crystal; symmetry; functional; remark; result
YVIr5SnB2; Pmc21; ML-r²SCAN; -; modulus of the electron spin polarization P(EF) 0.3 %
6H-SiC(0001)/TiRh₃ interface; -; ML-r2SCAN with HSE06 band edges; this method failed a lab check; p-type SBH 1.53 eV
Ca4Pu3ThN8; Fmm2; ML-r2SCAN + spin-orbit coupling; -; spin-splitting parameter α of the conduction band 0.2462 eV Å
LiBe₁₁NbO₁₃; P3m1; ML-HSE; -; refr. index 1.86